ML-DFT (r2SCAN) gives the (010) face of RhSbSe (Pca2₁, orthorhombic) a surface energy σ of 0.8 J/m2.
ML-RPBE predicts that the (0001) face of Ca₉Si₅ (P6₃/m, hexagonal) has a COOH adsorption energy using the revised PBE functional of Hammer, Hansen and Nørskov of -1.7 eV.
ML-DFT (r2SCAN) gives the SiO₂/Rh₃Al interface (remark: a learned potential made the glass) a W_sep (unrelaxed) of 0.7 J/m2.
ML-r2SCAN+rVV10 with HSE06 band edges gives the SiC₂N₄(100)/TiS₃(001) heterointerface, lattice match 2 a VBM of SiC₂N₄ relative to TiS₃ of -1.4 eV.
ML-DFT (r2SCAN) gives Fe₀.₅₂Nb₀.₂₆Zr₀.₂₂ amorphous alloy (remark: a learned potential made the glass; the modulus is about 15% above a fully relaxed glass's) a modulus of elasticity of 102 GPa.
ML-DFT (r2SCAN) gives Sc10PtPb3 (P63/mmc) a predicted energy band gap of 0.0 eV.
ML-DFT (r2SCAN) gives a pair of Pd_La and La_Pd antisite defects in LaPd (P6₃/mmc, hexagonal) (charge: 0) an energy cost of swapping two nearby atoms of 4.0 eV.
ML-r2SCAN+rVV10 gives R-3m NaInS2(10-14) on R-3c Al2O3(01-12) (remark: this method failed a lab check) an interfacial work of separation of 0.8 J/m2.
ML-hybrid DFT (HSE06) gives Si₂O₃S (P2₁, monoclinic) a formation enthalpy of -2.4 eV per atom.
ML-DFT (r2SCAN) gives Al₂Na₈GeSe₃S₆ (P1̄, triclinic) a G-modulus of 13 GPa.
ML-r2SCAN+rVV10 with HSE06 band edges predicts that the ML SnS/AuIn₂(111) interface (remark: this method failed a lab check) has a barrier height Φ_Bn of 0.8 eV.
ML-r2SCAN with HSE06 band edges predicts that a H interstitial defect (Hᵢ) in ZrSr₆O₈ (Fm3̄m, cubic) (under the most favorable growth conditions for the defect) (remark: further charges may be stable) has a midgap formation energy of 0.5 eV.